| Crystal | Symmetry | System | Functional | Remark | Result |
|---|---|---|---|---|---|
| HfTiNi4Zn2 | P4/mmm | - | ML-r²SCAN | - | incompressibility 173 GPa |
| amorphous magnesium aluminum germanium oxide (Mg$_{0.57}$Al$_{0.3}$Ge$_{0.13}$O$_{1.28}$) | - | - | ML-r²SCAN | a learned potential made the glass | formation energy E$_f$ -2.81 eV atom⁻¹ |
| trigonal Mg$_2$H$_3$F | P$\bar{3}$m1, #164 | - | ML-HSE06 | - | estimated band-gap energy 4.44 eV |
| amorphous Co-B-Ni-Ge (24 at.% B, 15 at.% Ni and 6 at.% Ge, balance Co) | - | - | ML-r²SCAN | a learned potential made the glass; the modulus is about 15% above a fully relaxed glass's | elastic modulus (E) 169 GPa |
| monoclinic Au$_2$RuInNO$_4$ | C2, #5 | - | ML-r²SCAN | - | shear modulus 42.5 GPa |
| molybdenum in ruthenium at 600 K | - | - | ML-r²SCAN | - | free energy of solute segregation to grain boundaries -0.15 eV |
| Bi$_2$GeTe$_4$(0001) [R$\bar{3}$m] with a Na(110) [Im$\bar{3}$m] overlayer | - | - | ML-r²SCAN+rVV10 with HSE06 band edges | this method failed a lab check | n-type SBH -0.69 eV |
| orthorhombic EuAl$_2$H$_8$(010) slab | Pbcn, #60 | from the bulk band edges | ML-HSE06 | - | ionization energy 4.59 eV |
| Sr3Se2S | C2/c | at 300 K | ML-r²SCAN+rVV10 | - | κ$_L$ (isotopically pure) 7.0 W/m-K |
| monoclinic S$_2$P$_2$O$_7$ | P2$_1$/c, #14 | - | ML-r²SCAN+U | without LO-TO splitting | ω$_{max}$(Γ) 1381 1/cm |
| amorphous tantalum tungsten magnesium oxide (Ta$_{0.49}$W$_{0.45}$Mg$_{0.06}$O$_{2.635}$) | - | - | ML-r²SCAN+rVV10 | a learned potential made the glass | elastic modulus (E) 56 GPa |
| tetragonal NaH$_3$SO | P4/ncc, #130 | - | ML-r²SCAN+rVV10 | - | estimated band-gap energy 4.21 eV |